Properties predicted by machine learning for materials that may not exist.

Within ML-r2SCAN, GaNbO3 (R-3) is found to have an electron effective mass of 2.2 m_e.

Within ML-HSE06 + SOC, the AlGaAs (Al content 37.5%)–InAlAs (In content 50%) heterointerface on GaAs(001) (remark: this method failed a lab check) is found to have a band offset VBM(Al0.375Ga0.625As) − VBM(In0.5Al0.5As) of -0.1 eV.

In3Mo7W2O25 (Pnma) was studied in ML-HSE06, where its electronic part of the relative permittivity (εel) equals 6.1.

La3Co4Si6 (P-3m1) was studied in ML-r2SCAN, where its bulk modulus B equals 116 GPa.

Within ML-HSE06 with spin-orbit coupling where it matters, over all directions, ordered Zn0.8Cd0.2O (R-3m) is found to have an electron effective mass of 0.21 m_e.

Within ML-r²SCAN+rVV10, hexagonal cobalt(0001)/antimony trisulfide (100) (remark: this method failed a lab check) is found to have an interfacial work of separation of 1.6 J m-2.

An isolated As solute atom in Zr (P6/mmm) was studied in ML-r2SCAN, where its solution energy E_sol (elemental solute reference) equals -1.5 eV.

Within ML-r²SCAN+rVV10 with HSE06 band edges, calcium fluoride (111)/Ca4P2O(001) is found to have a band offset VBM(CaF2) − VBM(Ca4P2O) of -6.0 eV.

A H interstitial defect in ordered Mg0.5Hg0.5Se (P3m1) was studied in ML-HSE06 (remark: further charges may be stable), where its (+/0) thermodynamic transition level above the valence band edge equals 1.2 eV.

Within ML-r2SCAN, KMg(CO3)F (P-6c2) is found to have a total (electronic + ionic) dielectric constant of 6.0.

ordered YSe0.25S0.75 (Pm-3m) was studied in ML-r²SCAN, quasi-harmonic to first order, where its direction-averaged linear expansion coefficient αL(300 K) computed with the r2SCAN functional equals 12 10⁻⁶/K.

Within ML-r²SCAN with hybrid band edges, the a-Tm0.9Dy0.1O1.5/gallium phosphide interface (remark: a learned potential made the glass; this method failed a lab check; 4f levels left out) is found to have a ΔEc (Tm0.9Dy0.1O1.5 minus GaP) of 1.2 eV.

the interface between dizirconium silicide and InGaAs2(001) was studied in ML-r²SCAN with HSE06 band edges (remark: this method failed a lab check), where its Ec − EF at the interface equals -0.1 eV.

Within ML-r²SCAN with HSE06's shift, glassy Hf0.45Zr0.32Sr0.23O1.22N0.37 (remark: a learned potential made the glass; this method failed a lab check) is found to have an estimated Tauc gap energy ET of 3.7 eV.

the interface between Nb5Te4 and 3C-SiC(110) was studied in ML-r2SCAN, where its interfacial energy equals 2.1 J m-2.

Within ML-HSE06, the (110) surface of Ca3Ti4Fe2O18 (P-1) (from the bulk band edges) is found to have an IP of 7.1 eV.